Approximate values: calculated results with some random noise added.

The approximate r2SCAN functional places the partitioning energy (bulk Al0.25Ga0.75N minus bulk GaN) for substitutional Be on the Al or Ga site at the Al0.25Ga0.75N/GaN(0001) heterointerface (2.85×10¹⁴/cm²) at 0.03 eV.
[approximate r2SCAN] The dopant energy in bulk Ge relative to bulk Si0.25Ge0.75 for Sn substituting for Ge or Si at the interface of Ge grown on Si0.25Ge0.75(001) (1.59×10¹⁴/cm²) (remark: the alloy is an ordered stand-in) is 0.00 eV.
Based on approximate HSE06, the impurity energy in bulk Si0.75Ge0.25 relative to bulk silicon for Li as an interstitial at the interface of Si0.75Ge0.25 on Si(001) (1.69×10¹⁴ per cm²) (remark: the alloy is an ordered stand-in) is estimated at -0.17 eV.
The partitioning energy (bulk Al0.25Ga0.75N minus bulk GaN) that approximate r2SCAN assigns to interstitial Cl at the Al0.25Ga0.75N/GaN(0001) interface (2.85×10¹⁴/cm²) (remark: a nearly equal site gives another shift) is 0.16 eV.
Checked the approximate HSE06 partition energy ΔE_part (in Ge relative to in Si) for Zn incorporated on Ge or Si sites at the boundary between the Ge layer and the underlying Si(111) (1.95×10¹⁴/cm²) and got about -1.13 eV.
The table lists the approximate HSE06 dopant energy in bulk Ge relative to bulk Si0.25Ge0.75 for Se substituting for Ge or Si at the interface of Ge grown on Si0.25Ge0.75(001) (1.59×10¹⁴/cm²) (remark: the alloy is an ordered stand-in) as about -0.03 eV.
For reference, the approximate r2SCAN impurity energy in bulk Si0.5Ge0.5 relative to bulk silicon for Tl in place of Ge or Si at the interface of Si0.5Ge0.5 on Si(110) (1.19×10¹⁴ per cm²) (remark: the alloy is an ordered stand-in) is about -0.3 eV.
When Te in place of Ge or Si at the interface of Si0.75Ge0.25 on Si(110) (1.19×10¹⁴ per cm²) (remark: the alloy is an ordered stand-in) is treated with approximate r2SCAN, the impurity energy in bulk Si0.75Ge0.25 relative to bulk silicon is about -0.11 eV.
Evaluating the partitioning energy (bulk In0.25Ga0.75N minus bulk GaN) for substitutional Sc on the Ga or In site at the In0.25Ga0.75N/GaN(0001) heterointerface (2.85×10¹⁴/cm²) (remark: a nearly equal site gives another shift) with approximate HSE06 gives -0.08 eV.
For an interstitial fluorine impurity at the film-substrate interface of Si0.5Ge0.5 on Si(110) (1.19×10¹⁴/cm²) (remark: the alloy is an ordered stand-in), the impurity energy in bulk Si0.5Ge0.5 relative to bulk silicon expected from approximate HSE06 is -0.08 eV.
Estimated partitioning energy (bulk In0.5Al0.5P minus bulk In0.5Ga0.5P) for Mg substituting for Al, Ga or In at the In0.5Al0.5P/In0.5Ga0.5P(001) interface (1.55×10¹⁴/cm²) (approximate HSE06): about 0.29 eV.
